These calculated values have been blurred a little, so none is exact.

Approximate r2SCAN predicts the segregation energy (from the interior of InP) for interfacial Se occupying As or P lattice sites in the In0.5Al0.5As/InP(001) heterostructure (0.72 × 10¹⁴ atoms per square centimeter) to be about -0.03 eV.
Note that the approximate r2SCAN segregation energy (from the interior of Si) for In in place of Ge or Si at the interface of Si0.5Ge0.5 on Si(001) (0.84×10¹⁴ per cm²) (remark: the alloy is an ordered stand-in) is -0.17 eV.
Q: What is the approximate r2SCAN segregation energy (from the interior of In0.5Al0.5As) for an interstitial hydrogen atom at the interface of In0.5Al0.5As grown on (001)-oriented In0.5Ga0.5As (1.44 × 10¹⁴ atoms per square centimeter)? A: -0.2 eV.
The approximate r2SCAN functional places the segregation energy (from the interior of In0.5Ga0.5As) for Cd in place of Al, Ga or In at the interface of In0.5Al0.5As on In0.5Ga0.5As(001) (1.44×10¹⁴ per cm²) at 0.03 eV.
The approximate r2SCAN value of the segregation energy (from the interior of GaAs) for S in place of As at the interface of In0.25Ga0.75As on GaAs(001) (0.78×10¹⁴ per cm²) is about -0.18 eV.
With approximate r2SCAN, the segregation energy (from the interior of Si) for Mg_Ge or Mg_Si at the Si0.75Ge0.25/Si(001) interface (1.69 × 10¹⁴ atoms per square centimeter) (remark: the alloy is an ordered stand-in) is about -0.18 eV.
The short answer is that the approximate r2SCAN segregation energy (from the interior of Si0.75Ge0.25) for Cl_i at the Si/Si0.75Ge0.25(001) heterointerface (1.66 × 10¹⁴ atoms per square centimeter) (remark: the alloy is an ordered stand-in) is -0.04 eV.
Approximate r2SCAN puts the segregation energy (from the interior of Al0.25Ga0.75N) for interfacial Si occupying Al or Ga lattice sites in the Al0.25Ga0.75N/GaN(0001) heterostructure (0.95 × 10¹⁴ atoms per square centimeter) at 0.00 eV.
As for F as an interstitial at the interface of In0.5Al0.5As on InP(001) (0.72×10¹⁴ per cm²), the segregation energy (from the interior of In0.5Al0.5As) with approximate r2SCAN comes out at 0.00 eV.
In the case of interstitial fluorine at the interface of Si0.5Ge0.5 grown on (110)-oriented silicon (1.19 × 10¹⁴ atoms per square centimeter) (remark: the alloy is an ordered stand-in), the segregation energy (from the interior of Si) from approximate HSE06 is about -0.09 eV.
Our approximate HSE06 estimate of the segregation energy (from the interior of Si0.5Ge0.5) for tin replacing germanium or silicon at the interface of Si0.5Ge0.5 grown on (001)-oriented germanium (1.55 × 10¹⁴ atoms per square centimeter) (remark: the alloy is an ordered stand-in) is -0.02 eV.
The approximate r2SCAN data give the segregation energy (from the interior of Si) for Pb_Ge or Pb_Si at the Si0.5Ge0.5/Si(001) interface (1.69 × 10¹⁴ atoms per square centimeter) (remark: the alloy is an ordered stand-in) as about -0.05 eV.
According to approximate r2SCAN, the segregation energy (from the interior of AlAs) for an interstitial fluorine atom at the interface of AlAs grown on (001)-oriented GaAs (1.56 × 10¹⁴ atoms per square centimeter) equals -0.11 eV.
In the approximate r2SCAN description of interfacial Cd occupying Ga or In lattice sites in the In0.5Ga0.5P/GaAs(001) heterostructure (0.78 × 10¹⁴ atoms per square centimeter), the segregation energy (from the interior of In0.5Ga0.5P) is -0.16 eV.
The entry for Se in place of P at the interface of In0.5Al0.5P on In0.5Ga0.5P(001) (0.78×10¹⁴ per cm²) records the approximate r2SCAN segregation energy (from the interior of In0.5Al0.5P) as 0.0 eV.
The value we adopt for the approximate r2SCAN segregation energy (from the interior of Si0.5Ge0.5) of selenium replacing germanium or silicon at the interface of Si0.5Ge0.5 grown on (001)-oriented germanium (0.78 × 10¹⁴ atoms per square centimeter) (remark: the alloy is an ordered stand-in) is 0.10 eV.
